# Learned estimates of DFT results for materials that may not exist (not simulated directly)

We ran ML-r²SCAN with HSE06's shift on amorphous Ni84Te16 oxide (remark: a learned potential made the glass; this method failed a lab check) and found that its estimated E_g (Tauc) is 3.7 eV.

When a-Y-Al-La-Sc-O (cation ratio Y:Al:La:Sc = 41:30:16:13) is calculated with ML-r²SCAN with HSE06's shift (remark: a learned potential made the glass; this method failed a lab check), the estimated E_g (Tauc) is 5.6 eV.

We ran ML-r²SCAN with HSE06's shift on a-Se-Al (27 at.% Al, balance Se) (remark: a learned potential made the glass; this method failed a lab check) and found that its estimated E_g (Tauc) is 1.8 eV.

When amorphous titanium hafnium tungsten oxide (Ti₀.₄₉Hf₀.₂₉W₀.₂₂O₂.₂₂) is calculated with ML-r²SCAN with HSE06's shift (remark: a learned potential made the glass; this method failed a lab check), the estimated E_g (Tauc) is 4.0 eV.